Calculated results with some random noise added

{"compound": "4H-SiC", "system": "Sc-on-Si substitution neighboring a Mg-on-Si substitution", "method": "approximate HSE", "pairing energy (energy released on pairing) for neutral pair from neutral constituents [eV]": -0.17}
{"compound": "baddeleyite-type HfO₂", "system": "S-on-O substitution neighboring a Mg-on-Hf substitution", "method": "approximate HSE", "remark": "Mg_Hf–S_O(+6) may not be converged; Mg_Hf–S_O(+4) may not be converged", "trap level Et − Ev (4+/6+) [eV]": 0.24}
{"compound": "monoclinic Ga₂O₃", "system": "Li-on-Ga substitution neighboring a Ca-on-Ga substitution", "method": "approximate HSE", "pairing energy (energy released on pairing) for (Ca_Ga-Li_Ga)′′ formed from Ca_Ga′ + Li_Ga′ [eV]": 0.11}
{"compound": "wurtzite GaN", "space_group": "P63mc", "system": "In on Ga's site next to Mg on Ga's site", "method": "approximate HSE", "remark": "a level of In_Ga–Mg_Ga(0) may be missing", "pairing energy (energy released on pairing) for (In_Ga-Mg_Ga)× formed from In_Ga× + Mg_Ga× [eV]": 0.3}